Ag3Rh2AuF12 (space group P-4m2, tetragonal) / ML-r2SCAN / G 13.9 GPa
MgTa2Pd4Si4 (space group Immm, orthorhombic) / ML-r2SCAN / G 81 GPa
ThNi2YBi2 (space group I-42d) / ML-r²SCAN+rVV10 / G 54 GPa
CsLuMgNbF10 (space group P312, trigonal) / ML-r2SCAN / G 14.1 GPa